{"formula": "tetragonal Cl6Na2Ti", "sg": "P42/mnm", "xc": "ML-r2SCAN0", "static relative permittivity": 7.2}
{"formula": "rhombohedral CdHf2O6Sr", "sg": "R3c", "xc": "ML-r²SCAN", "static relative permittivity": 32.9}
{"formula": "orthorhombic Ge4Pt2S9Th", "sg": "Iba2", "xc": "ML-r2SCAN and r2SCAN+rVV10", "static relative permittivity": 16.9}
{"formula": "monoclinic BiPbS3Tl", "sg": "P21/m", "xc": "ML-r2SCAN and r2SCAN+rVV10", "static relative permittivity": 75}
{"formula": "La4SbO4I", "sg": "P2/m", "xc": "ML-r²SCAN", "static relative permittivity": 21.8}
{"formula": "monoclinic O12ScY7", "sg": "C2/c", "xc": "ML-r²SCAN", "static relative permittivity": 13.4}
{"formula": "triclinic CoFe4In3O12", "sg": "P-1", "xc": "ML-r2SCAN+U and HSE06", "static relative permittivity": 19.3}
{"formula": "Ba6Hf2BiTeOs2O18", "sg": "P-1", "xc": "ML-PBEsol+U", "static relative permittivity": 41.8}